Machine-learning estimates, not calculations

Compound; Functional; Work of separation [J/m²]
P42/mnm GeO2(100) on R-3m Sb2Te2Se(0001); ML-r²SCAN+rVV10; 0.25